Machine-learning estimates, not calculations

| crystal | functional | remark | W<sub>sep</sub> [J/m2] |
|---|---|---|---|
| lanthanum dihydride (111) grown on magnesium bromide (0001) | ML-r2SCAN+rVV10 | this method failed a lab check: work of separation | 0.39 |
| niobium arsenide (001) grown on dysprosium chloride (010) | ML-r2SCAN+rVV10 | this method failed a lab check: work of separation | 1.1 |
| lanthanum oxybromide (001) grown on triclinic HZO(001) [baddeleyite (001)] | ML-r2SCAN+rVV10 | - | 0.27 |
| potassium sulfate (100) grown on hexagonal boron nitride (0001) | ML-r2SCAN+rVV10 | - | 0.22 |
| gold(100) grown on nickel antimonide (10-10) | ML-r2SCAN+rVV10 | - | 1.7 |
| YbIn(100) grown on V<sub>2</sub>B<sub>3</sub>(010) | ML-r2SCAN+rVV10 | - | 3.15 |
| P-3m1 HfTe2(0001) on Pmmn Cu3Al(100) | ML-r2SCAN+rVV10 | - | 0.77 |
| potassium triselenide (010) grown on calcium tungstate (001) | ML-r2SCAN+rVV10 | - | 0.5 |
| pentatitanium trisilicide (10-11) grown on KSmS<sub>2</sub>(0001) | ML-r2SCAN+rVV10 | this method failed a lab check: work of separation | 0.77 |
| nickel monosilicide (111) grown on Zr<sub>2</sub>InN(0001) | ML-r2SCAN+rVV10 | - | 4.46 |
| AgScO<sub>2</sub>(01-12) grown on yttrium fluoride (010) | ML-r2SCAN+rVV10 | - | 0.91 |
| Ba<sub>3</sub>Nb<sub>2</sub>O<sub>8</sub>(01-12) grown on Gd<sub>3</sub>BiO<sub>3</sub>(100) | ML-r2SCAN+rVV10 | - | 1.21 |
| hafnium germanate (112) grown on tetragonal zirconia(101) | ML-r2SCAN+rVV10 | - | 3.19 |
| trinickel diselenide (01-12) grown on titanium disilicide (010) [Fddd] | ML-r2SCAN+rVV10 | - | 2.55 |
| Fm-3m Co2MnSi(110) on Pm-3m TiTc(111) | ML-r2SCAN+rVV10 | - | 4.23 |
| trititanium aluminide (0001) grown on monoclinic molybdenum dioxide (010) | ML-r2SCAN+rVV10 | - | 4.35 |